ML-r2SCAN meta-GGA predicts that a (103)-oriented surface of Nb3Cr3O in P42/nmc, #137 has an electron work function of 3.92 eV.
ML-r2SCAN meta-GGA predicts that YSe2 in C2/m has an ion-clamped dielectric constant (r²SCAN) of 7.50.
ML-r2SCAN meta-GGA gives glassy Ga–Si–O (30 at.% Ga, 44 at.% Si and 26 at.% O) (remark: a learned potential made the glass) a static relative permittivity ε_r of 13.8.
ML-r2SCAN+rVV10 gives C2H6N4S in C2/c, #15 an average electron effective mass of 3.3 m₀.